| Compound | Symmetry | Theory | Photovoltaic efficiency limit of a 0.5 μm film from direct optical transitions [%] |
|---|---|---|---|
| tetragonal Rb4SiS4 | P42/nmc | ML-r²SCAN+rVV10 shifted to the HSE06 gap | 0.0 |
| monoclinic Zr2CaMnO6 (zirconium calcium manganese oxide) | P21/c | ML-r²SCAN+U shifted to the HSE06 gap | 0.1 |
| triclinic MnBN3 | P-1 | ML-r²SCAN+U shifted to the HSE06 gap | 24.9 |
| C13H11CoBrO6 | P-1 | ML-r²SCAN+rVV10 shifted to the HSE06 gap | 1.1 |